Estimates, from a fitted model

For each compound: ML-estimated band gap E_g [electronvolts]; ML-estimated characteristic Debye temperature [kelvin]; ML-estimated bulk modulus B [GPa]
BaIn2ZnO5 is 2.92, 354, 119
CoC2N2O2 is 3.86, 350, 36.5
Tl3TaSe4 is 1.75, 104, 22.2
Li2BaSiS4 (I-42m, No. 121) is 4.23, 313, 45.5
Na0.06Eu0.94Cu2GeSe4 is 1.85, 216, 49.5
KNa3Ru2O6 is 0.42, 373, 71
NiAs0.9B0.1Se3 is 0.95, 196, 33.7
Rb2AgBiBr5.4I0.6 is 2.18, 136, 21.9
SnS0.37Se0.63 is 0.94, 199, 35.3
LuV2BiO8 is 2.59, 343, 118
Be3V9Tl3SO26 is 1.91, 361, 52
Br14Ce3Ta is 2.93, 147, 21.3
Be0.24Co0.76S is 1.34, 393, 96
CsGaTiS4 (Pbcm) is 2.18, 205, 19.7
CsZn4Ga5Te12 is 1.72, 184, 27.7
Gd6OsO10 is 2.05, 375, 152
Ca2ZnO4 is 3.56, 471, 113
CaICl is 6.29, 167, 16.5
RbTb9Cd4Se18 is 1.90, 192, 56
Cd0.6Zn0.5S0.4Se0.5 is 2.04, 229, 59
In2.97Ga0.03AgTe5 is 0.76, 162, 30.0
CuAl0.64Ga0.36O2 is 2.96, 553, 190
EuLiI4 (P2_1/c, No. 14) is 2.01, 123, 16.2
GeSb is 0.63, 218, 40.8